Estimates, from a fitted model

Each compound, then its ML-estimated bandgap [eV]
SmAg₃Se₂.₉₆Te₀.₀₄ is 1.11
NaInS₁.₂₂Se₀.₇₈ is 2.64
In0.4Yb0.6O is 1.89
barium zirconium oxide (Ba₆ZrO₈) is 4.11
Hg₂S₇Sb₂Se₂Sn₄ is 1.40
Ca₂NI is 2.86
potassium calcium tantalum oxide (KCa₂Ta₃O₁₀) is 3.91
Ba₃SnSb₀.₄P₁.₆Se₈ is 1.79
AsInTe₃ is 0.52
rubidium zinc bismuth sulfide (RbZnBiS₃) is 1.84
Li₀.₃Ag₀.₇AsSe₂ is 1.56
KEuCu₈GeSe₈ is 1.09
Cs₂Nd₃SBr₁₅ is 2.85
Ca₅B₄TeS₁₄ is 2.65
aluminum gallium arsenide (Al₀.₁₂Ga₀.₈₈As) is 1.55
sodium strontium tantalum oxide (NaSr₂Ta₃O₁₀) is 3.92
BiSeCl is 1.52
K4Os2I10O is 0.96
yttrium zinc ruthenium oxide (Y₁.₉₄Zn₀.₀₆Ru₂O₇) is 0.72
In₀.₅₃Ga₀.₃₇Al₀.₁As₀.₅P₀.₅ is 1.52
Cs₃Bi₁.₉₂Sb₀.₀₈Cl₉ is 3.09
holmium niobium tantalum oxide (HoNb₀.₂Ta₀.₈O₄) is 4.71
Ba2TbTaO6 is 4.36
scandium iron copper oxide (Sc₀.₉₇Fe₀.₀₃CuO₂) is 3.69